Estimated by a model fitted to DFT

According to ML-estimated DFT-HSE06, Fe at the Al position neighboring Ag at the Al position in wurtzite AlN has a pairing energy for (Ag_Al–Fe_Al)[3-] formed from Ag_Al[2-] + Fe_Al[1-] (energy cost of separating the pair) of -0.89 eV.
According to surrogate DFT-HSE06, interstitial F neighboring interstitial Cu in beta-SiC has a pairing energy for Fermi level at the conduction band minimum (energy cost of separating the pair) of 0.88 eV.
At the ML-DFT-HSE06 level, Li at the Hf position neighboring As at the O position in monoclinic HfO2 (space group P2_1/c) (remark: shallow levels aren't counted) shows a (0/2-) defect level above the top of the valence band of 3.22 eV.
According to ML-predicted DFT-HSE06, interstitial O neighboring Y at the Ga position in hexagonal GaN has a pairing energy for Fermi level at the valence band maximum (energy cost of separating the pair) of 0.53 eV.
At the ML-predicted DFT-HSE06 level, a vacant Al site neighboring Sn at the Al position in alpha-Al2O3 (remark: shallow levels aren't counted) shows a (0/1-) defect level above the top of the valence band of 1.39 eV.
According to estimated DFT-HSE06, S at the O position neighboring Mg at the Zr position in monoclinic ZrO2 (remark: shallow levels aren't counted) has a (2+/0) defect level above the top of the valence band of 2.15 eV.
At the ML-predicted DFT-HSE06 level, interstitial vanadium neighboring interstitial Fe in Si-I shows a pairing energy for Fermi level at the conduction band minimum (energy cost of separating the pair) of 0.74 eV.
At the surrogate DFT-HSE06 level, W at the Ga position neighboring Cd at the Ga position in β-Ga2O3 (remark: shallow levels aren't counted) shows a (0/1-) defect level above the top of the valence band of 3.96 eV.
At the estimated DFT-HSE06 level, Ti at the Ge position neighboring P at the Ge position in alpha-quartz GeO2 (space group P3_121) shows a pairing energy for (P_Ge–Ti_Ge)[1+] formed from P_Ge[1+] + Ti_Ge[0] (energy cost of separating the pair) of 0.27 eV.